A fitted model's guesses for possibly hypothetical materials (not first-principles results).

ML-r2SCAN+U predicts that Cu3GeNb3O11 [No. 167] has a hole effective mass of 6 m0. ML-r2SCAN predicts that LaMo2SbO9 [No. 15] has a hole effective mass of 13 m0. ML-r2SCAN+rVV10 gives gamma-Hf(H2PO4)(PO4)·2H2O a hole effective mass of 8 m0. ML-r2SCAN+rVV10 predicts that CaGa4Sb4S [Cmce] has a hole effective mass of 0.28 m0. ML-r2SCAN+U gives ZrTiSn6Mo2O18 [No. 2] a hole effective mass of 2.9 m0. ML-r2SCAN+rVV10 predicts that LaPS4 [P21/c] has a hole effective mass of 1.6 m0. ML-r2SCAN+rVV10 gives Gd3Tl3Se2S4 [No. 8] a hole effective mass of 0.5 m0. ML-r2SCAN+U gives Mg2Al3Zn4Sb3O18 [No. 1] a hole effective mass of 6 m0. ML-r2SCAN+U+rVV10 predicts that Tl4VFe4Sn2Br22 [P21] has a hole effective mass of 8 m0. ML-r2SCAN+U gives the cesium uranium chloride Cs2UCl6 [No. 12] a hole effective mass of 19 m0. ML-r2SCAN+U gives the magnesium cobalt sulfide MgCo2S4 [No. 227] a hole effective mass of 3 m0. ML-r2SCAN+rVV10 predicts that Cd2Hf3S8 [P4332] has a hole effective mass of 1.5 m0. ML-r2SCAN gives AgPdSCl3F3 [No. 12] a hole effective mass of 1.5 m0. ML-r2SCAN+rVV10 gives C10H9FN2O4 [No. 2] a hole effective mass of 11 m0. ML-r2SCAN+U predicts that the rubidium silver oxide Rb3AgO3 [No. 2] has a hole effective mass of 9 m0. ML-r2SCAN predicts that Cs2Sc4BeSnTe10 [No. 15] has a hole effective mass of 0.7 m0. ML-r2SCAN gives Na2MgS2 [Ibam] a hole effective mass of 2.0 m0. ML-r2SCAN+rVV10 predicts that the strontium magnesium cadmium arsenide SrMgCdAs2 [No. 156] has a hole effective mass of 0.4 m0. ML-r2SCAN gives Ba3Ca2H10 [P3m1] a hole effective mass of 1.3 m0. ML-r2SCAN+rVV10 predicts that C26H32N8O6S2 [P-1] has a hole effective mass of 11 m0. ML-r2SCAN+rVV10 gives H17C23SI2N3 [No. 6] a hole effective mass of 3 m0. ML-r2SCAN, averaged at 300 K, over all directions predicts that Mg3CdS4 [I-42m] has an average effective mass of holes of 1.5 m0. ML-r2SCAN+rVV10 gives Th2H2SeS2 [No. 166] a hole effective mass of 1.5 m0. ML-r2SCAN+rVV10 predicts that the potassium lutetium chloride K3LuCl6 [No. 148] has a hole effective mass of 10 m0.